Calculated results with some random noise added

Q: What does approximate HSE give for the Ge_Ga–Fe_Ga complex in β-gallium oxide?
A: The pairing energy (energy cost of separating the pair) for (Fe_Ga–Ge_Ga)²⁺ formed from Fe_Ga⁺ + Ge_Ga⁺ is -0.54 eV.